Surrogate-model predictions

{"compound": "tetragonal Sn (100)/tetragonal GeO2 (110) junction", "method": "estimated r2SCAN+rVV10", "remark": "this method failed a lab check: work of separation", "work of separation per unit area [J/m²]": 0.9}
{"compound": "Pnma IrSi(010) on P6422 TaSi2(0001)", "method": "estimated r2SCAN+rVV10", "work of separation per unit area [J/m²]": 3.79}
{"compound": "tetragonal Sr2Nb5O9 (001)/NaCl-type KH (100) junction", "method": "estimated r2SCAN+rVV10", "remark": "this method failed a lab check: work of separation", "work of separation per unit area [J/m²]": 1.76}
{"compound": "B-type pentoxide-type Ta2O5 (111)–Pb (001) interface", "method": "estimated r2SCAN+rVV10", "remark": "this method failed a lab check: a work of adhesion's change between two substrates", "interface separation energy [J/m²]": 0.4}
{"compound": "hexagonal MoP (10-10)/monoclinic Y2SiO5 (10-1) junction", "method": "estimated r2SCAN+rVV10", "remark": "this method failed a lab check: work of separation", "work of separation per unit area [J/m²]": 0.94}
{"compound": "hexagonal PdTe (10-10)/body-centered cubic Nb (110) junction", "method": "estimated r2SCAN+rVV10", "work of separation per unit area [J/m²]": 3.05}
{"compound": "hexagonal MoC (10-10)/wurtzite-derived Zn2PN3 (100) junction", "method": "estimated r2SCAN+rVV10", "remark": "this method failed a lab check: work of separation", "work of separation per unit area [J/m²]": 1.35}
{"compound": "Tl(0001) on Al2O3(100) (β-gallia structure)", "method": "estimated r2SCAN+rVV10", "remark": "this method failed a lab check: a work of adhesion's change between two substrates", "interface separation energy [J/m²]": 0.45}
{"compound": "cubic Sc3InN (110)/trigonal IrGe4 (0001) junction", "method": "estimated r2SCAN+rVV10", "work of separation per unit area [J/m²]": 2.68}
{"compound": "cubic YNiBi (100)/cubic GaSb (110) junction", "method": "estimated r2SCAN+rVV10", "work of separation per unit area [J/m²]": 1.24}
{"compound": "hexagonal Be (10-10)/orthorhombic MgB4 (100) junction", "method": "estimated r2SCAN+rVV10", "remark": "this method failed a lab check: work of separation", "work of separation per unit area [J/m²]": 2.46}
{"compound": "orthorhombic GeSe (100)/anti-Ruddlesden-Popper Na4OI2 (001) junction", "method": "estimated r2SCAN+rVV10", "work of separation per unit area [J/m²]": 0.26}